Machine-learning estimates for real and hypothetical materials.

ML-HSE run on Ba7Au2SeO11 in P21, (10-3) surface, from the bulk band edges finished: E_vac − E_VBM = 4.0 eV
ML-HSE run on Tl4PaSe4 (thallium protactinium selenide) in C2/m, #12, (100) slab, from the bulk band edges finished: E_vac − E_VBM = 3.9 eV
ML-HSE run on NaLuS2 (sodium lutetium sulfide) in R-3m, #166, (10-14) slab, from the bulk band edges finished: E_vac − E_VBM = 5.8 eV
ML-r²SCAN run on (02-3) Ga4In8Sb9As3 surface in P-1, #2, from the bulk band edges finished: E_vac − E_VBM = 4.7 eV
ML-r2SCAN+U run on CaAs2O6 in C2/c, (110) surface, from the bulk band edges finished: E_vac − E_VBM = 7.5 eV
ML-HSE run on (100) InCa2PO6 surface in C2, #5, from the bulk band edges finished: E_vac − E_VBM = 7.2 eV
ML-r²SCAN run on (110) Zn3SiMo2Pb3O12 surface in Pna21, #33, from the bulk band edges finished: E_vac − E_VBM = 5.1 eV
ML-r2SCAN+rVV10 run on Ce2SnS4 (cerium tin sulfide) in R-3m, #166, (10-17) slab, from the bulk band edges finished: E_vac − E_VBM = 4.3 eV
ML-r²SCAN run on (100) ZnBa3Sb2O9 surface in C2/c, #15, from the bulk band edges finished: E_vac − E_VBM = 5.3 eV
ML-HSE run on (111) post-aragonite BaCO3 surface, from the bulk band edges finished: E_vac − E_VBM = 6.5 eV
ML-HSE run on (110) In3Al3Se4S2 surface in P1, #1, from the bulk band edges finished: E_vac − E_VBM = 5.3 eV
ML-HSE run on (0001) SrMnP2O6 surface in R-3, #148, from the bulk band edges finished: E_vac − E_VBM = 4.9 eV
ML-r2SCAN+U run on AcCrO3 (actinium chromium oxide) in R-3c, #167, (10-11) slab, from the bulk band edges finished: E_vac − E_VBM = 4.2 eV
ML-r2SCAN+rVV10 run on LaAgSe2 (lanthanum silver selenide) in Cc, #9, (010) slab, from the bulk band edges finished: E_vac − E_VBM = 5.2 eV
ML-r²SCAN run on Tl2HfTe3 (thallium hafnium telluride) in P21/m, #11, (10-1) slab, from the bulk band edges finished: E_vac − E_VBM = 4.1 eV
ML-r2SCAN+rVV10 run on (110) VB2AsO8 surface in C2/c, #15, from the bulk band edges finished: E_vac − E_VBM = 9.1 eV
ML-r2SCAN+U run on Ca2Ti3O8 (calcium titanium oxide) in C2/m, #12, (110) slab, from the bulk band edges finished: E_vac − E_VBM = 6.5 eV
ML-r²SCAN run on TbO(OH) in P21/m, (001) surface, from the bulk band edges (remark: 4f levels left out) finished: E_vac − E_VBM = 4.7 eV
ML-HSE run on (110) Al2GeSe surface in I-42d, #122, from the bulk band edges finished: E_vac − E_VBM = 5.4 eV
ML-r2SCAN+rVV10 run on ZnGa2HfS6 (zinc gallium hafnium sulfide) in C2/c, #15, (001) slab, from the bulk band edges finished: E_vac − E_VBM = 6.3 eV
ML-r²SCAN run on Sn2OBr2 in I41/amd, (211) surface, from the bulk band edges finished: E_vac − E_VBM = 5.7 eV
ML-r²SCAN run on BaAu2GeS4 in I222, (110) surface, from the bulk band edges finished: E_vac − E_VBM = 4.6 eV
ML-r²SCAN run on Hf3PbO8 in P-1, (10-2) surface, from the bulk band edges finished: E_vac − E_VBM = 6.8 eV
ML-r²SCAN run on Ta2VN5 (tantalum vanadium nitride) in P-1, #2, (100) slab, from the bulk band edges finished: E_vac − E_VBM = 6.0 eV
ML-HSE run on (12-30) CaB2O4 surface in P63, #173, from the bulk band edges finished: E_vac − E_VBM = 7.9 eV
ML-r²SCAN run on Ca3Ga3N5 (calcium gallium nitride) in P-1, #2, (011) slab, from the bulk band edges finished: E_vac − E_VBM = 3.3 eV
ML-HSE run on Rb2Se2 (rubidium selenide) in Pbam, #55, (110) slab, from the bulk band edges finished: E_vac − E_VBM = 3.4 eV
ML-HSE run on Mn2TiO4 in Pnma, (100) surface, from the bulk band edges finished: E_vac − E_VBM = 5.3 eV
ML-r2SCAN+U run on TlZnVO5 in P-1, (100) surface, from the bulk band edges finished: E_vac − E_VBM = 7.4 eV
ML-HSE run on Rb2PdSe2 (rubidium palladium selenide) in Immm, #71, (001) slab, from the bulk band edges finished: E_vac − E_VBM = 2.5 eV
ML-r2SCAN+rVV10 run on (101) Ba4P2O surface in I4/mmm, #139, from the bulk band edges finished: E_vac − E_VBM = 2.2 eV
ML-HSE run on Lu2HfSnS6 (lutetium hafnium tin sulfide) in Pm, #6, (100) slab, from the bulk band edges finished: E_vac − E_VBM = 5.3 eV